Values estimated by a neural network for materials that may not exist (not first-principles results)

According to ML-r2SCAN meta-GGA, the (312) surface of NaPd<sub>6</sub>O<sub>8</sub> (space group Pm-3) has an E<sub>vac</sub> − E<sub>F</sub> of 5.21 eV.

At the ML-r2SCAN with HSE06's shift level, amorphous Ge–O–N (42.4 at.% Ge, 2.9 at.% O and 54.7 at.% N) (remark: a learned potential made the glass; this method failed a lab check) shows an estimated Tauc gap of 3.07 eV.